ScHfIrSb (space group No. 166) by ML-DFT (r2SCAN) -> bulk modulus 126 GPa
RhPtGe$_{2}$ (space group No. 31) by ML-DFT (r2SCAN) -> ħω_p 3.87 eV
amorphous Ba55Co45 oxynitride with 6% N by ML-r2SCAN+rVV10 (remark: a learned potential made the glass) -> energy of formation -2.27 eV per atom
Ho3Pd2Ge3 (space group Cmcm), (130) surface by ML-DFT (r2SCAN) -> E$_{ads}$ of OOH (r2SCAN) 1.53 eV
84Y$_{2}$O$_{3}$-16Al$_{2}$O$_{3}$ glass (mol%) by ML-DFT (r2SCAN) (remark: a learned potential made the glass) -> dielectric constant κ (static) 17.1
BiGe8O7 (space group Cmmm), O migration by the vacancy mechanism, path: the easiest by ML-r2SCAN on a learned potential's paths -> activation energy for migration 0.84 eV
Sr$_{3}$PdP$_{4}$ (space group No. 71) by ML-DFT (r2SCAN) -> E$_{f}$ -1.07 eV per atom
amorphous Sb57Al37Ta6 oxide by ML-DFT (r2SCAN) (remark: a learned potential made the glass) -> predicted band gap including tail states 2.80 eV